Estimates, from a fitted model

The ML-estimated melting point of Bi₃Sm is close to 1074 kelvins.
The ML-estimated melting point of Ge3Ru7 (P63mc) is close to 1772 kelvins.
The ML-estimated melting point of Se₂AuF is close to 641 kelvins.